Machine-learning estimates, not calculations

formula, space group, case, functional, remark, result
tetragonal rutile SnO2, -, pair made of a hydrogen interstitial and selenium at the oxygen position (H_i–Se_O), estimated HSE06, -, E_bind for Fermi level at the valence band maximum (positive = bound) -1.01 eV
GeO2, P42/mnm, "vacancy-assisted diffusion of substitutional tellurium on oxygen sites, rutile, +2 charge state", ML-predicted r2SCAN, -, migration barrier 3.05 eV
low quartz (SiO2), -, pair made of niobium at the silicon position and carbon at the silicon position (Nb_Si–C_Si), ML-estimated HSE06, shallow levels aren't counted, (+1/0) CTL above the VBM 4.23 eV
hexagonal La2O3, P-3m1, pair made of nitrogen at the oxygen position and chlorine at the oxygen position (N_O–Cl_O), ML-predicted HSE06, shallow levels aren't counted, (+6/+5) CTL above the VBM 1.08 eV
Y2O3 (yttrium oxide), Ia-3, "interstitial nitrogen diffusion, bixbyite, -1 charge state", ML-predicted HSE06, -, migration barrier 1.6 eV
BAs, F-43m, "interstitial calcium diffusion, zinc-blende, +2 charge state", ML-predicted r2SCAN, -, migration barrier 1.87 eV
Cu2O, Pn-3m, "In migration by the interstitial mechanism, cuprite, charge +3", ML-HSE06, -, migration barrier 0.58 eV
CuAu-I ordered GaInAs2, -, "pair made of a chlorine interstitial and scandium at the gallium position (Cl_i–Sc_Ga), ordered alloy", estimated HSE06, -, E_bind for Fermi level at the valence band maximum (positive = bound) 0.38 eV
HfZrO4 (hafnium zirconium oxide), Pc, "pair made of tantalum at the hafnium position and germanium at the zirconium position (Ta_Hf–Ge_Zr), ordered alloy", ML-HSE06, -, E_bind for neutral pair from neutral constituents (positive = bound) 0.49 eV
zincblende ZnSe, F-43m, pair made of a hydrogen interstitial and oxygen at the selenium position (H_i–O_Se), ML-estimated HSE06, -, E_bind for (O_Se-H_i)[-1] from O_Se[0] + H_i[-1] (positive = bound) 0.62 eV
beta-Ga2O3, -, pair made of yttrium at the gallium position and sulfur at the oxygen position (Y_Ga–S_O), ML-predicted HSE06, -, E_bind for (S_O-Y_Ga)[+4] from S_O[+4] + Y_Ga[0] (positive = bound) 0.05 eV
4H-SiC, -, pair made of gallium at the silicon position and beryllium at the carbon position (Ga_Si–Be_C), ML-HSE06, shallow levels aren't counted, (+1/0) CTL above the VBM 0.41 eV
SnO (tin oxide), P4/nmm, "interstitial palladium diffusion, tetragonal, neutral", surrogate HSE06, -, migration barrier 0.62 eV
alpha-Al2O3, R-3c, pair made of tin at the aluminum position and nitrogen at the oxygen position (Sn_Al–N_O), ML-HSE06, -, E_bind for (N_O-Sn_Al)[-2] from N_O[-1] + Sn_Al[-1] (positive = bound) -0.38 eV
monoclinic HfO2, P21/c, vacancy of O next to interstitial N, ML-predicted HSE06, shallow levels aren't counted, (+5/+4) CTL above the VBM 0.64 eV
MoS2 (molybdenum sulfide), P63/mmc, "interstitial tungsten diffusion, bulk 2H, +1 charge state", surrogate HSE06, -, migration barrier 1.28 eV